Machine-learning estimates, not calculations

At the ML-predicted r2SCAN+rVV10 level, monoclinic HgCdO2 (11-1) covered by cubic titanium carbide (100) (remark: this method failed a lab check: work of separation) shows a work of separation of 1.21 J/m².

According to ML-predicted r2SCAN+rVV10, perovskite lanthanum rhodate (100) covered by cubic aluminum phosphide (110) has a work of separation of 2.63 J/m².

At the ML-predicted r2SCAN+rVV10 level, hexagonal tungsten diboride (0001) covered by tetragonal titanium trialuminide (112) shows a work of separation of 4.52 J/m².

At the ML-predicted r2SCAN+rVV10 level, I4/mmm Pt2Si(101) on I4/mcm Zr2Ni(101) shows a work of separation of 3.72 J/m².

At the ML-predicted r2SCAN+rVV10 level, rhombohedral sodium lutetium sulfide (0001) covered by rhombohedral lithium cobalt oxide (10-14) shows a work of separation of 0.46 J/m².

At the ML-predicted r2SCAN+rVV10 level, Fm-3m Rh(100) on P-6m2 LiPd(10-10) shows a work of separation of 3.87 J/m².

According to ML-predicted r2SCAN+rVV10, cubic Li2AgSb (110) covered by bcc niobium (110) (remark: this method failed a lab check: work of separation) has a work of separation of 2.5 J/m².

According to ML-predicted r2SCAN+rVV10, fcc rhodium (100) covered by monoclinic Nb6C5 (11-1) has a work of separation of 4.6 J/m².

According to ML-predicted r2SCAN+rVV10, ε-GaSe (0001) covered by tetragonal iron platinum (100) (remark: this method failed a lab check: work of separation) has a work of separation of 0.77 J/m².

At the ML-predicted r2SCAN+rVV10 level, hexagonal Nb3Te4 (10-10) covered by C15 HfMo2 (100) shows a work of separation of 2.56 J/m².

According to ML-predicted r2SCAN+rVV10, tetragonal zinc tin phosphide (100) covered by oP10-CrB4 (100) (remark: this method failed a lab check: work of separation) has a work of separation of 2.6 J/m².

At the ML-predicted r2SCAN+rVV10 level, orthorhombic strontium stannate (010) covered by perovskite Ti3AlC (100) (remark: this method failed a lab check: work of separation) shows a work of separation of 3.49 J/m².

According to ML-predicted r2SCAN+rVV10, orthorhombic silver thioarsenate (010) covered by tetragonal tellurium dioxide (110) has a work of separation of 0.44 J/m².

According to ML-predicted r2SCAN+rVV10, trigonal CaMg2Bi2 (0001) covered by tetragonal Ba2ZnN2 (101) has a work of separation of 1.1 J/m².

At the ML-predicted r2SCAN+rVV10 level, Fm-3m ThSe(100) on Cmcm ZrSi(010) shows a work of separation of 1.61 J/m².

According to ML-predicted r2SCAN+rVV10, Fm-3m Cu(100) on I4/mmm HfH2(112) has a work of separation of 2.54 J/m².